Estimates only: a machine-learned model predicted what each named method would give, and no value below is a calculation or measurement. Some random noise has been added.

Using estimated HSE06, we find that the pair binding energy (neutral charge states, negative if unbound) for the Cl interstitial and an extra Au atom between lattice sites side by side in GeO2 (P42/mnm) is 1.47 eV.
[estimated r2SCAN+rVV10] The relaxed work of separation for an interface holding 6.5e14 atoms/cm² of O between Cu(111) and B-ended HfB2(0001) (aluminium diboride structure) (remark: this method has passed no lab check, and failed one on pairs that react) is 1.46 J/m2.
With exchange and correlation described by estimated HSE06, the pair binding strength (energy by which the neutral pair lies below its separate neutral constituents) for the 1NN complex of the V_Ge defect with the Cr_Si substitutional defect in SiGe is 2.2 eV.
According to estimated HSE06, the defect binding energy (pair and separate parts all uncharged, positive means bound) for the nearest-neighbour configuration of one Nb atom in an interstitial position and interstitial Mo in BN (P63/mmc) equals about 2.0 eV.
At the estimated r2SCAN level, the segregation energy (minimum dopant energy over interface sites minus its energy within the semiconductor) for the Fe_i defect sitting between the Rh film and the Si(111) surface (remark: an idealized interface) is -1.4 eV.
In the case of AgMg(110) on Si-ended Ti3SiC2(0001) (312 MAX structure) with F at a coverage of 1/2 ML between them (remark: this method has passed no lab check, and failed one on pairs that react), the work of adhesion (energy per area to part the interface into relaxed surfaces, leaving the impurity where the energy is lower) from estimated r2SCAN+rVV10 is about 0.6 J/m².
